delafossite PtCoO2 (0001)/cubic SrTiO3 (110) junction; ML-r2SCAN+rVV10 (remark: this method failed a lab check); W_sep 2.71 J/m^2
cubic YSb (100)/cubic V3Ge (100) junction; ML-r2SCAN+rVV10 (remark: this method failed a lab check); W_sep 1.97 J/m^2